Estimated by a model fitted to DFT

* wurtzite GaN, one F atom in place of a host N atom next to substitutional Hf on the Ga site: surrogate HSE06 binding energy (positive if they attract) (F_N(+2) + Hf_Ga(+1) → F_N–Hf_Ga(+3)) -1.07 eV
* monoclinic HfO2 (P21/c), 1NN complex of O at an interstitial site with the Cu interstitial: ML-estimated HSE06 binding energy for all-neutral constituents 3.91 eV
* rutile SnO2 (P42/mnm), nearest-neighbour pair of Ga at a site normally held by O and a single Fe interstitial: ML-HSE06 binding energy evaluated at the valence band's top -2.94 eV
* monoclinic ZrO2 (P21/c), complex of substitutional barium on the zirconium sublattice and zinc at a zirconium site: ML-HSE06 binding energy (positive if they attract) (Ba_Zr(0) + Zn_Zr(0) → Ba_Zr–Zn_Zr(0)) 1.77 eV
* bulk 2H-MoS2, Se replacing a S atom beside an Al atom occupying a Mo site: surrogate HSE06 binding energy (positive if they attract) (between neutral defects) 0.05 eV
* 4H-SiC, iron atom at an interstitial site beside substitutional scandium on the silicon sublattice: surrogate HSE06 binding energy for E_F pinned at the conduction band's bottom 0.47 eV
* 3C-GaP, Fe substituting for Ga next to Mg on the Ga site: ML-estimated HSE06 binding energy for all-neutral constituents 0.29 eV
* anatase TiO2, substitutional Lu on the Ti sublattice next to a Mg atom occupying a Ti site: ML-predicted HSE06 binding energy associated with Lu_Ti(-1) + Mg_Ti(0) → Lu_Ti–Mg_Ti(-1) 0.35 eV
* bulk hexagonal BN, W_B substitutional defect and a single K interstitial on neighbouring sites: ML-HSE06 binding energy (positive if they attract) (W_B(+2) + K_i(+1) → W_B–K_i(+3)) -0.89 eV
* zinc-blende CdTe (F-43m), substitutional oxygen on the tellurium sublattice beside silver on the cadmium site: ML-estimated HSE06 binding energy with the Fermi level at the conduction band's bottom 0.2 eV
* tetragonal SrTiO3, C_Ti-Ca_Sr pair: ML-HSE06 binding energy with the Fermi level at the conduction band's bottom -0.02 eV
* quartz-type GeO2, iron at a germanium site paired with a beryllium interstitial: ML-HSE06 binding energy (positive if they attract) (Fermi level at mid-gap) 1.93 eV
* 2H-WS2, nearest-neighbor pair of a Si_W substitution and substitutional Ca on the W sublattice: surrogate HSE06 binding energy with pair and constituents neutral 1.14 eV
* HfZrO4 (Pc), Mn_i defect next to one Li atom in an interstitial position, an ordered alloy: ML-HSE06 binding energy associated with Li_i(+1) + Mn_i(+2) → Li_i–Mn_i(+3) -0.19 eV
* α-Al2O3, nearest-neighbor pair of interstitial H and a Be_Al substitution: ML-estimated HSE06 binding energy (positive if they attract) (Be_Al(+1) + H_i(+1) → Be_Al–H_i(+2)) 0.38 eV
* wurtzite BeO (P63mc), Zr on Be's site next to a vacancy of O: estimated HSE06 binding energy for all-neutral constituents 3.53 eV